At the ML-HSE06 with spin–orbit coupling level, the In0.8125Al0.1875As0.625P0.375–AlAsSb (75% Sb) heterointerface, coherently strained to (110)-oriented InP (remark: this method failed a lab check) shows a hole barrier from the first layer into the second of -0.49 eV.
According to ML-r²SCAN, the (0001) face of Si1 Sn1 (space group R-3m, #166) has a work function of 4.42 eV.
According to ML-HSE06 with spin–orbit coupling, the InAlAs (56.25% In)–In0.875Ga0.125As0.4375P0.5625 heterointerface, coherently strained to (001)-oriented InP (remark: this method failed a lab check) has a hole barrier from the first layer into the second of -0.02 eV.
At the ML-r2SCAN+rVV10 level, SrHBr (001) deposited on YScO3 (001) (remark: this method failed a lab check) shows a work of separation of 0.49 J/m².
According to ML-r²SCAN, Bi2 Ge1 Sn1 Y4 (space group P-3m1, #164) has a plasma frequency of 2.22 eV.
At the ML-r2SCAN+rVV10 level, trigonal GeO2 (10-10) deposited on hexagonal MoTe2 (0001) (remark: this method failed a lab check) shows a work of separation of 0.39 J/m².
According to ML-r2SCAN+rVV10, a-Te-Se-B-Ge (15 at.% Se, 10 at.% B and 3 at.% Ge, balance Te) (remark: a learned potential made the glass) has a Young's modulus of 18.8 GPa.
At the ML model of a dielectric-dependent hybrid with spin–orbit coupling level, the β-(Al0.625Ga0.375)2O3–β-(Al0.75Ga0.25)2O3 heterointerface, coherently strained to (010)-oriented β-Al0.5In0.5GaO3 (remark: this method failed a lab check) shows an electron barrier from the first layer into the second of 0.16 eV.